These calculated values have been blurred a little, so none is exact.

In this work, the migration energy in the (0 0 1) plane for nitrogen diffusing interstitially in bulk 2H-WSe₂ (P6₃/mmc, q = -1) at the approximate DFT-HSE06 level is about 2.56 eV.
System: 1L-HfSSe/1L-ZrSSe (remark: this method failed a lab check: barrier for holes); functional: approximate r2SCAN+rVV10 with HSE06 band edges; valence-band edge of ZrSSe above that of HfSSe: -0.48 eV.
The approximate r2SCAN+rVV10 with HSE06 band edges data give the conduction-band edge of CdSe above that of HgCdTe₂ for hexagonal CdSe (101̄0) on top of tetragonal HgCdTe₂ (100) [zincblende (110)] as 0.35 eV.
The approximate HSE06 with spin–orbit coupling prediction for the valence-band edge of Al₀.₄₃₇₅Ga₀.₅₆₂₅As₀.₈₁₂₅Sb₀.₁₈₇₅ above that of In₀.₃₁₂₅Al₀.₁₂₅Ga₀.₅₆₂₅As of Al0.4375Ga0.5625As0.8125Sb0.1875/In0.3125Al0.125Ga0.5625As on InP(001) is 0.2 eV.
Using approximate DFT-HSE06, we find that the energy change on moving the impurity from bulk silicon to the interface for Te substituting for Ge or Si at the Ge/Si(001) heterointerface (2D concentration of 1.69×10¹⁴ atoms per cm²) is 0.02 eV.
Next is WSTe on WSe2 (remark: this method failed a lab check: barrier for holes), where approximate r2SCAN+rVV10 with HSE06 band edges puts the valence-band edge of WSe₂ above that of WSTe at -0.5 eV.
With approximate DFT-HSE06, the migration barrier for 3D percolation for N migration by the vacancy mechanism in GeO2 (P42/mnm, rutile, on O's site, paired with a vacancy of O, charge +1) is 2.5 eV.
The predicted migration barrier along [0 1 0] for La migration by the vacancy mechanism in Al2O3 (C2/m, θ-phase, on Al's site, paired with a vacancy of Al, charge -3) (remark: The r2SCAN search in the smaller supercell gave a path whose top lies 0.3 eV above this path's highest saddle in that same cell), using approximate DFT-r2SCAN, is about 3.3 eV.
The approximate DFT-r2SCAN number for the metastable transition level ε(3-/4-) measured from the VBM of F on O's site next to Ta on Hf's site in HfZrO4 (Pc, an ordered alloy) is 4.97 eV.
Density functional theory with approximate DFT-HSE06 puts the E_bind (neutral defects, positive means attraction) for the tantalum–selenium complex (Ta(Mo)–Se(S)) in 2H-MoS₂ at -0.09 eV.
What does approximate DFT-HSE06 give for the E_bind (p-type limit, E_F = E_v, positive means attraction) of the fluorine–bismuth complex (Fᵢ–Bi(Ge)) in diamond-cubic Ge? 0.1 eV.
Going by approximate DFT-HSE06, the E_bind (C(O)⁺ + C(O)⁺ → (C(O)–C(O))²⁺, positive means attraction) for C on O's site next to C on O's site in monoclinic HfO2 (P21/c) (remark: a level of C_O–C_O may be missing) should be 6.43 eV.
Result for the silicon–chlorine complex (Si(Zr)–Cl(O)) in baddeleyite (ZrO₂) (remark: Cl_O–Si_Zr(+5) can rearrange into a lower defect; Cl_O–Si_Zr(+5) may not be converged; the host may rearrange around Cl_O–Si_Zr(+5)), approximate DFT-HSE06 level, metastable transition level ε(5+/4+) measured from the VBM: about -0.01 eV.
For the segregation energy relative to the bulk of the B-doped a-Ti₀.₅₀Si₀.₅₀/Si contact (sample 14, dopant on Si site 4 in plane 3, with 4 Si neighbors), approximate r2SCAN (VASP, unrelaxed, k points: 2) yields -0.58 eV.
